Formula; Space group; System; Functional; Ionization energy [eV]
CuSn2ClS4 (110); I-4; from the bulk band edges; ML-r²SCAN; 5.9